# A fitted model's guesses (not first-principles results)

Calculations on MgLa on Ge(001) with ML-r²SCAN yield an interfacial energy γ of -1.79 J/m2.

Calculations on O migration by the vacancy mechanism in Cd3Be2O5 (P-421m) (charge: -2, path: the easiest) with ML-r2SCAN on a learned potential's paths yield an E$_m$ of 1.03 eV.